Output of a DFT surrogate for materials that may not exist (not first-principles results):

formula; space group; method; vibrational free energy (1000 K) [meV/atom]
CaLa2O4 (calcium lanthanum oxide); Fd-3m, No. 227; ML-r2SCAN; -299
ScCa2SbO6; Fm-3m, No. 225; ML-r2SCAN; -234
Co2MnGeS4; I-42m; ML-r2SCAN; -348
GeMoC2O6; P312, No. 149; ML-r2SCAN+U; -166